Machine-learning estimates, not calculations

compound; functional; remark; result
film of ZrB2(0001) on CoSi(111); ML-r2SCAN+rVV10; -; work of separation (WoS) 5.08 J/m²
film of TaN(11-20) (P-62m) on AgGaS2(101); ML-r2SCAN+rVV10; this method failed a lab check: work of separation; work of separation (WoS) 0.74 J/m²
Fd-3m LuRh2(100) on I-4 Cu2ZnSnS4(001); ML-r2SCAN+rVV10; this method failed a lab check: work of separation; work of separation (WoS) 2.98 J/m²
film of BAs(110) on FeF2(001); ML-r2SCAN+rVV10; -; work of separation (WoS) 0.91 J/m²
C2/c Cu6Sn5(001) on P63/mmc Li3P(0001); ML-r2SCAN+rVV10; this method failed a lab check: work of separation; work of separation (WoS) 1.22 J/m²
film of BaNb4O6(001) on hexagonal C(0001); ML-r2SCAN+rVV10; -; work of separation (WoS) 0.78 J/m²
film of LiGa(110) on NiO(100); ML-r2SCAN+rVV10; this method failed a lab check: work of separation; work of separation (WoS) 0.96 J/m²
film of FePd(101) on LaCuOSe(100); ML-r2SCAN+rVV10; this method failed a lab check: work of separation; work of separation (WoS) 1.48 J/m²
film of TiRe(100) on K(111); ML-r2SCAN+rVV10; -; work of separation (WoS) 1.32 J/m²
Tl(0001) deposited on HfSi2(111); ML-r2SCAN+rVV10; this method has passed no lab check, and failed one on pairs that react; interfacial cleavage energy 1.24 J/m²
film of In(110) on Ti3AlN(110); ML-r2SCAN+rVV10; -; work of separation (WoS) 2.99 J/m²
film of Nb3B2(100) on Nb2AlC(0001); ML-r2SCAN+rVV10; -; work of separation (WoS) 5.04 J/m²